Compound; Space group; System; Method; Remark; Result
Gd2VO5; Pnma; V and Gd on each other's sites, charge: 0; ML-r²SCAN+U; -; site-exchange energy for two neighboring atoms 3.13 eV
rubidium potassium rhodium hydride RbK₂RhH₆; Fm3̄m; (100) facet; an ML model of the study of adsorption in HSE06 (starting from r²SCAN's structures); -; HSE06-calculated hydrogen adsorption energy ΔE_H 0.41 eV
Nb₂CS₂–single-layer SnS interface; -; -; ML-r²SCAN+rVV10 with HSE06 band edges; this method failed a lab check; Schottky barrier Φ_n 1.90 eV
a-Ge₄₆As₂₁Te₁₂Se₂₁ (at.%); -; -; ML-r²SCAN+rVV10; a learned potential made the glass; dens. 5.04 g cm⁻³